These calculated values have been blurred a little, so none is exact

3C-SiC, N dopant on a C site paired with the C vacancy | approximate HSE06 | binding energy (positive if they attract) (N_C(+1) + v_C(0) + e⁻ → N_C–v_C(0)) 0.22 eV
monoclinic HfO2 in P21/c, C on O's site next to interstitial H | approximate HSE06 | binding energy (positive if they attract) (Fermi level at the conduction band's bottom) -0.16 eV